Estimates, from a fitted model

For each compound: ML-estimated elastic constant C11 [gigapascals]; ML-estimated enthalpy of formation [eV atom⁻¹]
TlPr2: 75 -0.44
P-42_1m SrTe3: 52 -0.95
Ga4CeCo: 166 -0.52
MnAg2: 103 0.02
Fm-3m BSb0.2N0.8: 347 -0.71
CrVGe6: 206 -0.09